Neither calculated nor measured, every value below is a machine-learned model's estimate of what the named method would find. Some random noise has been added.

Note that the ML-estimated DFT-r2SCAN dopant segregation energy for Zn at an interstitial site at the buried interface of ScGa (relaxed from COD 2310243)-covered SiGe(001) (remark: an idealized interface) is -1.0 eV.
ML-estimated DFT-r2SCAN predicts the bulk-to-interface transfer energy (dopant energy at the best interface site minus that in the semiconductor) for Mg substituting for Si at the plane of contact between copper diselenide (relaxed from COD 4105298) and silicon(001) (remark: an idealized interface) to be about -3.3 eV.
ML-estimated DFT-r2SCAN predicts the minimum segregation energy (interface minus semiconductor interior, at the most favourable site) for one Na atom in an interstitial position at the boundary between silicon(111) and a film of barium monogermanide (relaxed from COD 2311050) (remark: an idealized interface) to be -1.0 eV.
[ML-estimated DFT-r2SCAN] The segregation energy (final minus initial energy as the dopant leaves the semiconductor interior for the best interface site) for substitutional P at the platinum digermanide/germanium(001) interface (remark: an idealized interface) is about -1.1 eV.
Turning to nickel monoaluminide (110) on titanium monoboride (210) (FeB structure) with 6.4 atoms/nm² of H trapped beneath the film (remark: this method has passed no lab check, and failed one on pairs that react), the ML-estimated r²SCAN+rVV10 work of separation (relaxed, with the impurity staying on whichever surface gives the lower energy) amounts to 2.75 J/m².
With exchange and correlation described by ML-estimated DFT-HSE06, the complex binding energy (energy released on pairing) for neutral pair from neutral constituents for a chlorine substitutional on nitrogen adjacent to a ruthenium substitutional on aluminum (ClN–RuAl) in wurtzite aluminium nitride (P6_3mc) is about 1.5 eV.
Result for Se on the Si sublattice at the junction of Rh₂Si and silicon(111) (remark: an idealized interface), ML-estimated DFT-r2SCAN level, segregation energy (energy change on moving the dopant from inside the semiconductor to its most stable interface site): -2.24 eV.
If you need the interfacial work of separation (both surfaces relaxed, impurity retained by the one that binds it more strongly) for the iron(110)-on-Pt-terminated PtCoO₂(0001) (delafossite structure) interface carrying 1/4 ML of S (remark: not checked against measurements), ML-estimated DFT-r2SCAN gives about 3.1 J/m².
Q: What is the ML-estimated DFT-HSE06 association energy (neutral pair from neutral constituents, energy cost of separating the pair) for the (Sᵢ–H_Ge) defect complex in α-germanium? A: 2.7 eV.
System: interstitial Au next to interstitial Pd in diamond cubic Si (Fd-3m); functional: ML-estimated DFT-HSE06; binding energy of the complex (neutral pair from neutral constituents, energy released on pairing): about 1.4 eV.
Modelling the aluminum/silicon(110) interface with Be on the Si sublattice (remark: an idealized interface) with ML-estimated DFT-r2SCAN, one finds that the segregation energy (final minus initial energy as the dopant leaves the semiconductor interior for the best interface site) is -1.4 eV.
We consider a vacant Mo site with substitutional Mg on the Mo site as its nearest neighbour in ML molybdenum disulfide, for which the ML-estimated DFT-HSE06 binding energy (cost of moving the two defects far apart, all species neutral) is about 0.3 eV.
Within the ML-estimated DFT-r2SCAN approximation, the dopant segregation energy (positive if the dopant prefers the semiconductor interior to every interface site) for an interface between yttrium and SiGe(001) containing the Ag_i defect (remark: an idealized interface) takes the value -3.32 eV.
System: As incorporated on the O sublattice adjacent to an Al interstitial defect (As_{O}–Alᵢ) in fluorite CeO₂; functional: ML-estimated DFT-HSE06; binding energy (positive if they attract) (between neutral defects): 1.71 eV.
Going by ML-estimated DFT-HSE06, the binding energy (positive if they attract) (between neutral defects) for a complex of a P dopant on a Si site and a W dopant on a Ge site (P(Si)–W(Ge)) in zinc-blende Si0.5Ge0.5 (F-43m, ordered alloy phase) should be 1.6 eV.
